A fitted model's guesses (not first-principles results)

We ran ML-r²SCAN on Hf-doped hcp-Co at 450 K and found that its segregation free energy at grain boundaries (ΔF_seg) is -0.69 eV.
We ran ML-r²SCAN on W alloyed with Li (T = 650 K) and found that its segregation free energy at grain boundaries (ΔF_seg) is -0.82 eV.
When Pd in Al at 850 K is calculated with ML-r²SCAN, the segregation free energy at grain boundaries (ΔF_seg) is -0.37 eV.
When Co alloyed with B (T = 600 K) is calculated with ML-r²SCAN, the segregation free energy at grain boundaries (ΔF_seg) is -1.46 eV.
When H in Cu at 900 K is calculated with ML-r²SCAN, the segregation free energy at grain boundaries (ΔF_seg) is -0.19 eV.
When W alloyed with I (T = 600 K) is calculated with ML-r²SCAN, the segregation free energy at grain boundaries (ΔF_seg) is -2.36 eV.
We ran ML-r²SCAN on N-doped hcp-Co at 650 K and found that its segregation free energy at grain boundaries (ΔF_seg) is -0.51 eV.
When O in Al at 500 K is calculated with ML-r²SCAN, the segregation free energy at grain boundaries (ΔF_seg) is -0.34 eV.
We ran ML-r²SCAN on Cu alloyed with Re (T = 450 K) and found that its segregation free energy at grain boundaries (ΔF_seg) is -0.27 eV.
When Ru alloyed with Na (T = 450 K) is calculated with ML-r²SCAN, the segregation free energy at grain boundaries (ΔF_seg) is -0.97 eV.
When Rh alloyed with I (T = 450 K) is calculated with ML-r²SCAN, the segregation free energy at grain boundaries (ΔF_seg) is -1.35 eV.
We ran ML-r²SCAN on W alloyed with Ba (T = 800 K) and found that its segregation free energy at grain boundaries (ΔF_seg) is -3.06 eV.